# Output of a DFT surrogate for possibly hypothetical materials

With ML-r²SCAN+rVV10, we obtain for Ni3Ge (100) deposited on α-W (110), lattice match 3 (remark: this method failed a lab check) a work of separation W_sep of 5.8 J m-2.

Calculations on a substitutional magnesium impurity at the indium site in CuInSe2 [No. 122] (in the growth that favours it most) with ML-r²SCAN with HSE06 band edges (remark: further charges may be stable) yield a defect formation energy at mid-gap of 0.3 eV.

With ML-r2SCAN meta-GGA, we obtain for InPt8Ru8Sc8Zn7 [No. 164] a B0 of 177 GPa.

Calculations on the 1L-α-In2Se3 (tetrahedral In down)/TaSe2 interface with ML-r²SCAN+rVV10 with HSE06 band edges (remark: this method failed a lab check) yield a Schottky barrier Φn of 1.3 eV.

Calculations on the (001) surface of Ba4Nb4AlTe4Au [Pm] with ML-r²SCAN+rVV10 yield a surface energy σ of 0.5 J m-2.

With ML-r2SCAN meta-GGA, we obtain for C4H4B2N20 [No. 2] a formation energy of 0.2 eV per atom.

With ML-r2SCAN meta-GGA, we obtain for Al3Mn6Sc2Y [No. 187] a ħω_p of 1.9 eV.

Calculations on a dilute Zr dopant in body-centered cubic Pd with ML-r2SCAN meta-GGA yield a ΔH_sol (elemental solute reference) of -3.7 eV.

With ML-HSE06 hybrid DFT, we obtain for Si0.66Al0.17Ti0.17O1.915 glass (remark: a learned potential made the glass) a predicted bandgap with tail states of 4.6 eV.

With ML-r2SCAN meta-GGA, we obtain for a (110)-oriented Ce2O12W3 surface [No. 15] a VBM depth below vacuum of 4.5 eV.

With ML-r²SCAN and r²SCAN+rVV10, we obtain for CdCl6K2Tl2 [No. 12] a static dielectric constant κ of 9.

With ML-r²SCAN+rVV10, we obtain for the 1L-ZrS2/Ta2Se interface an energy per unit area to separate the interface into unrelaxed slabs of 0.4 J m-2.